Within ML-r2SCAN meta-GGA, BaNiH3 [P63/mmc] is found to have a K0 of 55 GPa. Within ML-r²SCAN+rVV10, the Pd(100)/1L GeSe contact is found to have an unrelaxed interfacial cleavage energy of 2.9 J/m^2. Within ML-r²SCAN+rVV10, Tl2ZrSe3 [P21/m] is found to have a G of 17 GPa. Within ML-r²SCAN+rVV10, GeSb2Se4(010) [Pbam, no. 55] (from the bulk band edges) is found to have an ionization energy of 4.9 eV. Within ML-r2SCAN meta-GGA, CrCaO5 [C2/c, no. 15] is found to have a mh of 5 m_0. Within ML-r²SCAN+rVV10, La4GaBi4Se6O2 [P-3m1] is found to have a K0 of 44 GPa. Within ML-r2SCAN meta-GGA, ScEr6LaS12 [C2/c, no. 15] (remark: without LO-TO splitting) is found to have a highest phonon wavenumber at q = 0 (without LO–TO splitting) of 342 cm-1. Within ML-r²SCAN+rVV10, amorphous S94La6 oxynitride with 69% N (remark: a learned potential made the glass) is found to have a ΔE_form of -0.7 eV/atom. CrScS2Cl2 [Pmm2, no. 25] was studied in ML-r²SCAN+U+rVV10, where its electron band mass equals 1.2 m_0. Within ML-r²SCAN+rVV10, VNiS5 (2L) (remark: this method failed a lab check) is found to have an energy per unit area required to separate the layers of 0.35 J/m^2. Re2TeSe2S [P-1, no. 2] was studied in ML-r²SCAN+rVV10, where its mh equals 0.9 m_0. melt-quenched amorphous S74Ge11Te9As6 was studied in ML-r²SCAN+D3 (remark: a learned potential made the glass), where its predicted gap without tail states equals 1.9 eV.